1. Ti₁₅.₈Ge₁₄.₈Ta₂.₃O₆₇.₁ glass: ML-DFT-r2SCAN (remark: a learned potential made the glass) static relative permittivity 13.6
2. monolayer TiS3 on Ti2CCl2: ML-r2SCAN+rVV10 unrelaxed work of separation W_sep 0.28 J/m²